Within ML-r2SCAN, OsO2 on InGaP2(110) is found to have an interfacial energy γ of -2.10 J m⁻².

the interface between Al3Sc(111) and TaN(10−10) (tungsten carbide type) was studied in ML-r2SCAN+rVV10 (remark: this method failed a lab check), where its W_sep equals 2.27 J m⁻².

Within ML-PBEsol, Zn7NaBa8Ge4 in C2/m is found to have a bulk elastic modulus of 26.7 GPa.

SrTiO3/Y0.5Bi0.5ScO3 on PbSn0.5Ti0.5O3(001) was studied in an ML model of a dielectric-dependent hybrid+SOC (remark: this method failed a lab check), where its VBO (first layer − the second layer) equals -0.57 eV.